Estimates for ideal, clean interfaces

surrogate r²SCAN+rVV10 gives I4/mmm Ba2ZrO4(001) on Pnma CuSbS2(001) an ideal work of separation of 0.52 J/m^2.

surrogate r²SCAN+rVV10 predicts that FeAl6(100) covered by LiPb(01-12) has an ideal work of separation of 1.27 J/m^2.

surrogate r²SCAN+rVV10 gives MoSe2(0001) covered by NbAs(001) (remark: this method failed a lab check: work of separation) an ideal work of separation of 1.83 J/m^2.

surrogate r²SCAN+rVV10 predicts that I4/mcm CuAl2(101) on Fd-3m MgAl2O4(110) (remark: this method failed a lab check: work of separation) has an ideal work of separation of 1.26 J/m^2.

surrogate r²SCAN+rVV10 gives hexagonal Co(10-10) covered by Ni3C(11-23) an ideal work of separation of 4.2 J/m^2.

surrogate r²SCAN+rVV10 predicts that Pm-3m Cu3Au(100) on Fm-3m MgO(100) (remark: this method failed a lab check: work of separation) has an ideal work of separation of 0.84 J/m^2.

surrogate r²SCAN+rVV10 predicts that P4/mmm MnPt(101) on P63/mmc Ru(0001) has an ideal work of separation of 4.63 J/m^2.

surrogate r²SCAN+rVV10 gives AuBr(001) covered by MgAg(100) (remark: this method failed a lab check: work of separation) an ideal work of separation of 1.21 J/m^2.